Estimated by a model fitted to DFT

PtSi(101) on a Ga₂AsP(112) [zincblende (110)] substrate by ML-r2SCAN+rVV10 (remark: this method failed a lab check: work of separation) → W_sep 1.51 J/m²
I-42d CuInSe2(110) on R-3m CuRhO2(10-14) by ML-r2SCAN+rVV10 → W_sep 0.94 J/m²
Au(001) coating on ZrC(110) by ML-r2SCAN+rVV10 (remark: this method has passed no lab check, and failed one on pairs that react) → W_sep 3.03 J/m²
Fm-3m Pd(110) on P-421c Pd4Se(110) by ML-r2SCAN+rVV10 → W_sep 3.69 J/m²
P4/nmm BiOF(001) on Pnma SrV2O6(001) by ML-r2SCAN+rVV10 → W_sep 0.55 J/m²
Ta₃Al₂C(100) on a monoclinic HfZrO₄(001) [ferroelectric hafnia (100)] substrate by ML-r2SCAN+rVV10 (remark: this method failed a lab check: work of separation) → W_sep 2.39 J/m²
ZrMo₂(110) on a Pd₁₆S₇(110) substrate by ML-r2SCAN+rVV10 → W_sep 4.49 J/m²
IrGe₄(0001) on a TlF(001) substrate by ML-r2SCAN+rVV10 (remark: this method failed a lab check: work of separation) → W_sep 0.65 J/m²
CoGe(100) on a TiSi(110) substrate by ML-r2SCAN+rVV10 → W_sep 3.35 J/m²
MgPd(100) on a NiSi(011) substrate by ML-r2SCAN+rVV10 → W_sep 3.36 J/m²
Pt₂Si(101) on a Ta₂C(0001) substrate by ML-r2SCAN+rVV10 → W_sep 4.17 J/m²
Fm-3m SnF3(100) on Cmce Ba2PdF6(100) by ML-r2SCAN+rVV10 → W_sep 1.06 J/m²